Estimates, from a fitted model

# ML-estimated melting point [K]; ML-estimated bulk modulus [GPa]; ML-estimated volume per atom [Å³]; ML-estimated thermal conductivity [W m⁻¹ K⁻¹]
EuPt5 2203, 179, 18.2, 28.2
Sc2Se3 (P-1) 1778, 55, 24, 2.83
Zn3Sn (P6_3/mmc) 515, 64, 18.2, 69
cadmium orthovanadate (P2_1/c) 1397, 97, 13.0, 2.57
Fe2Mn2O7 1561, 194, 10.1, 7.2
NdTbO3 2445, 150, 14.8, 2.02
Ir0.67S1.4O0.6 1179, 113, 15.8, 11.0
AgScAs2Se6 916, 33.0, 24, 0.86
rhenium(IV) bromide 582, 13.4, 29, 1.33
Si3Ag7 983, 101, 16.7, 33.9
Tl9BiS6 761, 24.1, 28, 0.419
GaHg2I7 524, 12.4, 41, 0.390
KSi3C2N7 1201, 61, 14.0, 5.6
Te23H12S4NO6F3 (P-1) 563, 21.2, 21, 0.85
Ba3Zr2O7 2398, 130, 16.1, 2.33
PS2 (P-3m1) 687, 15.5, 23, 4.80
Zn(RuS4)2 1105, 82, 17.9, 5.3
PO2 613, 25.5, 13.5, 5.0
HfIr 3069, 213, 17.2, 41.5
Rb3CeF6 1191, 29.9, 22, 1.12
ordered Cs0.5K0.5Cl 924, 17.1, 35, 1.38
TlAlTe2 1146, 23.0, 31, 0.61
KBaF3 (Pm-3m) 1317, 40.3, 20, 2.31
CsP3 838, 12.4, 32, 1.70
Sr5Ru2O9 1936, 143, 13.9, 5.4
Co3Te 1281, 93, 14.2, 7.7
La26Sn9Ru8 1246, 48.1, 30, 0.74
PrAl2Pt5 1840, 176, 16.4, 22.3
Cu3YSe4 1188, 65, 21, 7.8
TeInBr7 527, 11.5, 34, 0.495
AlCo2 1591, 166, 11.7, 29.1
WZr 2594, 168, 19.2, 34.4